Approximate values: calculated results with some random noise added.

Approximate hybrid DFT (HSE06) puts the E_bind for (Ca_Al–V_N) (q = +1) formed from Ca_Al (q = 0) + V_N (q = +1) (positive means attraction) for the Ca-vacancy pair (Ca_Al–V_N) in wurtzite AlN (P6_3mc, hexagonal) at about 2.8 eV.
Question: For the Cl-H pair (Cl_C–H_i) in 4H-SiC (P6_3mc, hexagonal), what is the E_bind for (Cl_C–H_i) (q = 0) formed from Cl_C (q = +1) + H_i (q = -1) (positive means attraction) in approximate DFT (r2SCAN)? Answer: about 1.37 eV.
Within the approximate hybrid DFT (HSE06) approximation, the E_bind for (B_Si–Mg_Si) (q = +1) formed from B_Si (q = 0) + Mg_Si (q = +1) (positive means attraction) for the B-Mg pair (B_Si–Mg_Si) in 4H-SiC (remark: B_Si–Mg_Si can rearrange into a lower defect) takes the value about 1.04 eV.
Density functional theory with approximate DFT (r2SCAN) puts the E_bind for (Mg_Hf–Y_Hf) (q = -1) formed from Mg_Hf (q = 0) + Y_Hf (q = -1) (positive means attraction) for Mg on Hf's site next to Y on Hf's site in HfO2 (Pca21) (remark: the host may rearrange around Mg_Hf(0)) at about 0.33 eV.
